Estimated by a model fitted to DFT

{"formula": "β-Si3N4", "sg": "P63/m", "case": "Na on Si's site next to Ti on Si's site", "xc": "ML-HSE", "pairing energy (Na_Si[0] + Ti_Si[0] -> (Na_Si-Ti_Si)[0], positive means attraction) [eV]": 0.52}
{"formula": "sapphire (aluminum(III) oxide)", "case": "Sb–Cu complex (Sb_Al–Cu_i)", "xc": "estimated HSE", "pairing energy (Sb_Al[+2] + Cu_i[+2] -> (Sb_Al-Cu_i)[+4], positive means attraction) [eV]": -1.57}
{"formula": "red copper oxide", "sg": "Pn-3m, #224", "case": "F–In complex (F_O–In_Cu)", "xc": "estimated HSE", "pairing energy (F_O[-1] + In_Cu[+1] -> (F_O-In_Cu)[0], positive means attraction) [eV]": 1.13}
{"formula": "wurtzite gallium mononitride", "sg": "P63mc, #186", "case": "C–Zr complex (C_Ga–Zr_Ga)", "xc": "estimated HSE", "pairing energy (C_Ga[+1] + Zr_Ga[+1] + 2 e⁻ -> (C_Ga-Zr_Ga)[0], positive means attraction) [eV]": 0.79}
{"formula": "germanium-I", "case": "I–F complex (I_Ge–F_i)", "xc": "surrogate HSE", "pairing energy (I_Ge[+1] + F_i[-1] -> (I_Ge-F_i)[0], positive means attraction) [eV]": 0.68}
{"formula": "rutile tin(IV) oxide", "sg": "P42/mnm, #136", "case": "N–Cl complex (N_O–Cl_i)", "xc": "estimated HSE", "pairing energy (neutral pair from neutral constituents, positive means attraction) [eV]": 1.6}
{"formula": "cubic indium monophosphide", "sg": "F-43m, #216", "case": "Ga–vacancy complex (Ga_P–V_In)", "xc": "estimated HSE", "pairing energy (Ga_P[0] + V_In[-1] -> (Ga_P-V_In)[-1], positive means attraction) [eV]": 2.54}
{"formula": "tetragonal SrTiO3", "sg": "I4/mcm", "case": "La on Ti's site next to Zn on Ti's site", "xc": "ML-predicted HSE", "pairing energy (La_Ti[+1] + Zn_Ti[0] -> (La_Ti-Zn_Ti)[+1], positive means attraction) [eV]": 0.63}
{"formula": "ordered Hf0.5Zr0.5O2", "sg": "Pc, #7", "case": "K–vacancy complex (K_Hf–V_Zr), an ordered alloy", "xc": "ML-HSE", "pairing energy (K_Hf[-3] + V_Zr[-2] -> (K_Hf-V_Zr)[-5], positive means attraction) [eV]": 0.76}
{"formula": "indium gallium zinc oxide", "sg": "P2/m, #10", "case": "Be–Na complex (Be_Zn–Na_Ga), an ordered alloy", "xc": "ML-HSE", "pairing energy (Be_Zn[0] + Na_Ga[-2] -> (Be_Zn-Na_Ga)[-2], positive means attraction) [eV]": 0.23}
{"formula": "zinc-blende ZnTe", "case": "Cl–Nb complex (Cl_Te–Nb_Zn)", "xc": "ML-estimated HSE", "pairing energy (Cl_Te[+1] + Nb_Zn[-1] -> (Cl_Te-Nb_Zn)[0], positive means attraction) [eV]": 0.95}
{"formula": "ceria (CeO2)", "sg": "Fm-3m", "case": "Hf on Ce's site next to N on O's site", "xc": "ML-predicted HSE", "pairing energy (Hf_Ce[0] + N_O[+5] -> (Hf_Ce-N_O)[+5], positive means attraction) [eV]": 0.89}
{"formula": "zinc-blende Si0.5Ge0.5", "case": "Na–O complex (Na_i–O_i), an ordered alloy", "xc": "ML-predicted HSE", "pairing energy (Na_i[+1] + O_i[0] -> (Na_i-O_i)[+1], positive means attraction) [eV]": 0.33}
{"formula": "zincite (zinc monoxide)", "case": "Co–K complex (Co_i–K_i)", "xc": "estimated HSE", "pairing energy (Co_i[+1] + K_i[+1] -> (Co_i-K_i)[+2], positive means attraction) [eV]": -0.38}
{"formula": "monoclinic ZrO2", "sg": "P21/c", "case": "As on Zr's site next to Ca on Zr's site", "xc": "ML-predicted HSE", "pairing energy (Fermi level at the host's own trapped hole's level, positive means attraction) [eV]": 0.78}
{"formula": "A-lanthanum sesquioxide", "case": "Si–Si complex (Si_La–Si_La)", "xc": "surrogate HSE", "pairing energy (Si_La[+1] + Si_La[+1] -> (Si_La-Si_La)[+2], positive means attraction) [eV]": 0.33}
{"formula": "diamond (carbon)", "case": "Si–Be complex (Si_C–Be_i)", "xc": "ML-HSE", "pairing energy (neutral pair from neutral constituents, positive means attraction) [eV]": 0.08}
{"formula": "α-quartz SiO2", "sg": "P3221", "case": "Sc on Si's site next to Se on O's site", "xc": "estimated HSE", "pairing energy (Sc_Si[-1] + Se_O[0] -> (Sc_Si-Se_O)[-1], positive means attraction) [eV]": 0.31}
{"formula": "cubic boron nitride", "case": "K–H complex (K_B–H_i)", "xc": "estimated HSE", "pairing energy (neutral pair from neutral constituents, positive means attraction) [eV]": 5.16}
{"formula": "HfO2", "sg": "Pca21", "case": "Mn on Hf's site next to a vacancy of Hf", "xc": "ML-estimated HSE", "pairing energy (neutral pair from neutral constituents, positive means attraction) [eV]": 0.65}
{"formula": "diamond cubic elemental silicon", "case": "Ag–B complex (Ag_Si–B_Si)", "xc": "surrogate HSE", "pairing energy (Ag_Si[0] + B_Si[-1] -> (Ag_Si-B_Si)[-1], positive means attraction) [eV]": 0.27}
{"formula": "2H-MoS2", "sg": "P63/mmc", "case": "P on Mo's site next to Re on Mo's site", "xc": "ML-HSE", "pairing energy (P_Mo[-1] + Re_Mo[+1] -> (P_Mo-Re_Mo)[0], positive means attraction) [eV]": 0.38}
{"formula": "β-gallium sesquioxide", "case": "Hf–K complex (Hf_Ga–K_i)", "xc": "ML-estimated HSE", "pairing energy (Hf_Ga[+1] + K_i[+1] -> (Hf_Ga-K_i)[+2], positive means attraction) [eV]": -0.34}
{"formula": "anatase titanium(IV) oxide", "sg": "I41/amd, #141", "case": "Li–Cl complex (Li_Ti–Cl_i)", "xc": "ML-estimated HSE", "pairing energy (neutral pair from neutral constituents, positive means attraction) [eV]": 2.63}